# Approximate values from a learned model for real and hypothetical materials

With ML-DFT (r2SCAN), we obtain for rhombohedral ordered Cs0.5Li0.5AlH4 (R-3) an in-plane (ab) hole effective mass of 3.13 m₀. With ML-r2SCAN+rVV10, we obtain for monoclinic Pd2ScInTe5 (P2/m) a volumetric mass density of 6.92 g/cc. With ML-r2SCAN+U, we obtain for rhombohedral Cu3NiO6 (R3) a P(E_F) of 83 %. With ML-r2SCAN with spin–orbit coupling, we obtain for Ga5BrCl4 (I4/m) a SOC-corrected r2SCAN band gap of 1.73 eV. Calculations on Mn2V3Ga5Pt5 (P4/mbm) with ML-DFT (r2SCAN) yield a vibrational free energy at 100 K of 23.6 meV/atom. With ML-DFT (r2SCAN), we obtain for cubic Li2CuIn (F-43m) an average phonon frequency of 207 cm-1. Calculations on orthorhombic SrRhZn2 (Cmcm) with ML-DFT (r2SCAN) yield a mean imaginary part of the interband dielectric function from 800 to 2500 nm of 31.7. With ML-r2SCAN with spin–orbit coupling, we obtain for orthorhombic Cs5ScO4 (P212121) a magnitude of the conduction-band spin splitting of 0.0 meV. With ML-r2SCAN+rVV10, we obtain for amorphous B49Mg27Si24 oxynitride with 17% N (remark: a learned potential made the glass) a mean bond distance of 1.685 Å. With ML-DFT (r2SCAN), we obtain for orthorhombic Sr2Bi2O7 (Imma) a vibrational free energy at 50 K of 54.0 meV/atom. Calculations on SrPt3Cu2 (P6/mmm) with ML-DFT (r2SCAN) yield a visible light transmittance of a 10 nm film of 20.1 %. Calculations on orthorhombic In2CrTaO8 (Cmmm) with ML-r2SCAN+U yield a shear wave velocity of 3.51 km/s.